Surrogate-model predictions

## SrN₂O₆(100)/Zn₃P₂(001) junction
estimated r2SCAN+rVV10 results
work of separation: 0.53 J/m²

## Ti₃B₄(001)/Ba₂ZrO₄(110) junction
estimated r2SCAN+rVV10 results
remark: this method failed a lab check: work of separation
work of separation: 1.24 J/m²

## NbSe₃(001)/InGaP₂(112) [zincblende (110)] junction
estimated r2SCAN+rVV10 results
remark: this method failed a lab check: work of separation
work of separation: 0.52 J/m²

## Pt(110)/BaSnO₃(100) junction
estimated r2SCAN+rVV10 results
remark: this method failed a lab check: work of separation
work of separation: 2.01 J/m²

## MoGe₂(101)/Ni₂Si(100) junction
estimated r2SCAN+rVV10 results
work of separation: 3.45 J/m²

## TiGe₂(010)/YI₃(0001) junction
estimated r2SCAN+rVV10 results
remark: this method failed a lab check: work of separation
work of separation: 0.27 J/m²

## RuAl(110)/olivine-structured BeAl₂O₄(101) stack
estimated r2SCAN+rVV10 results
remark: this method failed a lab check: a work of adhesion's change between two substrates
work of separation: 1.55 J/m²

## ZrTe(10-11)/HoRh(110) junction
estimated r2SCAN+rVV10 results
work of separation: 2.39 J/m²